Surrogate-model predictions for real and hypothetical materials (not simulated directly).

With an ML model of a dielectric-dependent hybrid + SOC, we obtain for a BaHfxGe1−xO3 (x = 0.5)/SrZrO3 heterostructure on Ba0.5Pb0.5Sn0.5Ti0.5O3(001) (remark: this method failed a lab check) a valence-band edge of the first layer above that of the second layer of 0.18 eV.

Calculations on InRh4SnZn2 (space group P4/mmm, tetragonal) with ML-DFT (r2SCAN) yield an E_form of -0.53 eV/atom.

With ML-r2SCAN+rVV10, we obtain for CsLaSe3Zn (space group Cmcm, orthorhombic) a bulk modulus of 24.6 GPa.

Calculations on Pb(111) on KBr(110) (rock salt structure) with ML-r2SCAN+rVV10 with HSE06 band edges yield an Ec − EF at the interface of 2.38 eV.

With ML-DFT (r2SCAN), we obtain for the (10-1) surface of MgBeSnIrSbO8 (space group P2) a specific surface energy of 1.32 J m⁻².

With an ML model of the study of adsorption in HSE06 (starting from r2SCAN's structures), we obtain for the (10-12) surface of AgGa3MnPd (space group P63/mmc, hexagonal) an Ead of H using HSE06 of -0.09 eV.

Calculations on the Cu3TaS4(100) [P-43m]/BN(110) [F-43m] heterointerface with ML-r2SCAN+rVV10 with HSE06 band edges yield a valence-band edge of the film above that of the substrate of 2.48 eV.

Calculations on FrCs2Re12O24 (space group P3m1) with ML-DFT (r2SCAN) yield a predicted band gap Eg of 0.18 eV.

With ML-r2SCAN+rVV10 with HSE06 band edges, we obtain for strontium replacing silver in AgBaTe3Y (space group Cmcm, orthorhombic) (in the growth that favours it most) (remark: further charges may be stable) a midgap formation energy of 2.67 eV.

Calculations on Br7Cl7Tl6V2 (space group R-3m, rhombohedral) with ML-hybrid DFT (HSE06) yield a predicted band gap Eg of 1.47 eV.

Calculations on 48.3SiO2·24.7MgO·12.4Nb2O5·14.6SrO glass with an ML model of a learned potential yield a density ρ of 3.47 g/cm^3.

With ML-DFT (r2SCAN), we obtain for Co9Sc2Zr (space group R-3m, rhombohedral) a plasma frequency ωp of 3.12 eV.

With ML-DFT (r2SCAN), we obtain for the HfSiO4–InTc interface (remark: a learned potential made the glass; this method failed a lab check) an effective work function of 4.25 eV.

Calculations on AgO4PdTa (space group Imma, orthorhombic) with ML-DFT (r2SCAN) yield a static k value of 24.0.

With ML-r2SCAN+rVV10 with HSE06 band edges, we obtain for a film of Ir(001) on ilmenite-type ZnTiO3(0001) an Ec − EF at the interface of 2.30 eV.

Calculations on SiO2/HfO2 (amorphous, dipole layer: Tl oxide, cation dose: 3.6×10¹⁴/cm²) with ML-DFT (r2SCAN) (remark: a learned potential made the glass; this method failed a lab check; the HfO2 is largely crystalline) yield a change in threshold voltage of -1.157 V.

With ML-DFT (r2SCAN), we obtain for Mg3Sc9Sn3Ti5Zr13 (space group P-3m1, trigonal) a bulk modulus of 79 GPa.

With ML-r2SCAN and r2SCAN+rVV10, we obtain for Hg3BeSe4 (space group I-42m) an optical dielectric constant of 10.2.

Calculations on β-Al1.25In0.25Ga0.5O3/β-Al0.25Ga1.75O3 on β-Al0.75Ga1.25O3(001) with an ML model of a dielectric-dependent hybrid + SOC (remark: this method failed a lab check) yield a conduction-band edge of the second layer above that of the first layer of -0.44 eV.

Calculations on a selenium vacancy in Cd5SSe4 (space group R3m, rhombohedral) (in the growth that favours it most) with ML-r2SCAN with HSE06 band edges (remark: further charges may be stable) yield a midgap formation energy of 1.03 eV.

With an ML model of a dielectric-dependent hybrid + SOC, we obtain for a β-Ga2O3/β-(AlxGa1−x)2O3 (x = 0.125) heterostructure on β-In0.25Ga1.75O3(−201) (remark: this method failed a lab check) a valence-band edge of the first layer above that of the second layer of 0.01 eV.

Calculations on AlGaN2(0001) with a Ti3Ga overlayer with ML-DFT (r2SCAN) yield an interfacial energy γ of -1.61 J m⁻².

With ML-RPBE, we obtain for the (001) surface of CaCdMo2O8 (space group I-4, tetragonal) an energy of hydrogen adsorption with the revised Perdew–Burke–Ernzerhof (RPBE) functional of 0.46 eV.

Calculations on the (001) surface of Co3InB2 (space group C2/m) with ML-DFT (r2SCAN) yield a WF of 4.20 eV.